Throughout this document, values are a machine-learned model's estimates of what the named functional would produce, not calculations or measurements. Some random noise has been added.

For reference, the estimated DFT (r2SCAN) energy of segregation (dopant at the optimal interface site minus dopant in the semiconductor) for the Au_i defect at an interface site in the Sc3Si5/Si(001) stack (remark: an idealized interface) is about -2.0 eV.
With exchange and correlation described by estimated DFT (r2SCAN), the bulk-to-interface transfer energy (dopant energy at the best interface site minus that in the semiconductor) for oxygen at an interstitial site placed at the MoAl5-on-Ge(111) interface (remark: an idealized interface) is -2.3 eV.
Within the estimated DFT (r2SCAN) approximation, the interface segregation energy (lowest-energy interface site minus semiconductor bulk site) for copper at an interstitial site at the interface of Ta2Co on Si(001) (remark: an idealized interface) takes the value -1.3 eV.
Checked the estimated DFT (r2SCAN) segregation energy (energy change on moving the dopant from inside the semiconductor to its most stable interface site) for the Sc_i defect at the plane of contact between CoSi and Ge(001) (remark: an idealized interface) and got about -2.8 eV.
At the estimated DFT (r2SCAN) level, the segregation energy for interstitial niobium at the buried interface of HfSi2-covered SiGe(001) (remark: an idealized interface) is about -2.9 eV.
For nitrogen at an interstitial site at the boundary between Ge(110) and a film of NbGe2 (remark: an idealized interface), estimated DFT (r2SCAN) gives the interface segregation energy as -1.59 eV.
Applied to an interface between ZrSi (FeB type) and Si(110) containing arsenic on the Si sublattice (remark: an idealized interface), estimated DFT (r2SCAN) gives the minimum segregation energy (interface minus semiconductor interior, at the most favourable site) as -0.6 eV.
Our estimated DFT (r2SCAN) estimate of the best-site segregation energy for the Ir (fcc)/Ge(001) interface with substitutional boron on the Ge site (remark: an idealized interface) is about -1.2 eV.
With the estimated DFT (r2SCAN) functional, the segregation energy (dopant energy at the best interface site minus that inside the semiconductor) for one antimony atom in place of a host Si atom at the interface of Os on SiGe(001) (remark: an idealized interface) works out to -0.88 eV.
Based on estimated DFT (r2SCAN), the segregation energy (negative when the best interface site is more stable than a site inside the semiconductor) for the NbCr2/Si(111) heterointerface hosting interstitial sodium (remark: an idealized interface) is estimated at -1.9 eV.
The predicted segregation energy (negative when the best interface site is more stable than a site inside the semiconductor) for the aluminum-on-Si substitution placed at the Rh (fcc)-on-Si(111) interface (remark: an idealized interface), using estimated DFT (r2SCAN), is -1.5 eV.
According to estimated DFT (r2SCAN), the segregation energy (negative when the best interface site is more stable than a site inside the semiconductor) for palladium at an interstitial site at the boundary between Si(001) and a film of Al (fcc) (remark: an idealized interface) equals -2.5 eV.
[estimated DFT (r2SCAN)] The segregation energy (best interface site versus semiconductor bulk, negative values favour pile-up) for arsenic on the Si sublattice at the boundary between SiGe(001) and a film of NbNi3 (relaxed from COD 1522733) (remark: an idealized interface) is about -1.1 eV.
Based on estimated DFT (r2SCAN), the dopant segregation energy (best interface site relative to the semiconductor interior, negative if the interface is preferred) for the zinc-on-Si substitution at the interface of Si(111) with an overlayer of Mo3Ge (A15) (remark: an idealized interface) is estimated at about -2.0 eV.
Within the estimated DFT (r2SCAN) approximation, the dopant segregation energy (best interface site relative to the semiconductor interior, negative if the interface is preferred) for the Pd2Ge/SiGe(001) interface with the Zr_i defect (remark: an idealized interface) takes the value -2.6 eV.
The predicted bulk-to-interface transfer energy (dopant energy at the best interface site minus that in the semiconductor) for the boron interstitial at the Si(110) face beneath a layer of Zn (remark: an idealized interface), using estimated DFT (r2SCAN), is about -2.8 eV.
This section concerns bismuth at a site normally held by Si at the interface between a-Ga2O3 and Si(001) (remark: an idealized interface; a learned potential made the glass), whose interfacial segregation energy in estimated DFT (r2SCAN) is about -1.12 eV.
